Crystal	Theory	Result
trigonal Mg3Sb2 (10-11)/cubic SnTe (100) heterojunction	ML-r2SCAN+rVV10 with HSE06 band edges	hole barrier from Mg3Sb2 into SnTe -0.13 eV
rhombohedral ZnPtF6 (01-12)/cubic MnO (100) heterojunction	ML-r2SCAN+rVV10 with HSE06 band edges	hole barrier from ZnPtF6 into MnO -2.23 eV